ML-r²SCAN+U gives Na2ScTlCr2S2O4 (space group P2, No. 3) (remark: without LO-TO splitting) a top zone-centre optical mode of 662 cm-1.

ML-GW (G₀W₀@r²SCAN) predicts that CdLa2PtO6 (space group P21/c) has an estimated band gap of 3.47 eV.

an ML model of the study of adsorption in HSE06 (starting from r²SCAN's structures) gives a (10-11)-oriented V2InC surface (space group P63/mmc, No. 194) a hydrogen adsorption energy calculated with the HSE06 hybrid functional of -0.84 eV.

ML-r²SCAN+rVV10 predicts that a (010)-oriented MnAs2Te4 surface (space group C2/m, No. 12) has an ionization energy of 4.87 eV.